Estimates, from a fitted model

# ML-estimated highest phonon frequency [cm⁻¹]; ML-estimated bulk modulus B [GPa]; ML-estimated formation enthalpy per atom [eV/atom]; ML-estimated rigidity modulus [GPa]
Hg3Bi2 = 113, 36.5, 0.00, 8.8
ZrNiN2 = 658, 197, -1.05, 118
ZrSiTe4 = 391, 26.7, -0.63, 17.9
K2SF6 = 656, 19.1, -2.25, 9.2
Cs2In2B2O7 = 1320, 59, -2.26, 24.0
SrMg(RuS3)2 = 419, 75, -1.04, 35.3
Ba0.25Eu0.75Se (Fm-3m) = 148, 48.1, -2.32, 27.2
LiAs12 = 353, 32.4, -0.07, 20.4
NaPbN = 483, 41.2, -0.03, 25.2
Co2FeTaO6 (R3c) = 753, 184, -2.04, 72
Tm2Sb4Ag3 = 178, 65, -0.50, 27.1
Te2BiSe2Br3 = 227, 19.4, -0.35, 8.5
Sb2TeO6 = 794, 55, -1.39, 36.2
Be(NH2)2 = 3568, 22.0, -0.52, 16.1
PbS2 = 471, 56, -0.36, 24.9
Ba2Y2ZnFe4O12 = 703, 142, -2.57, 67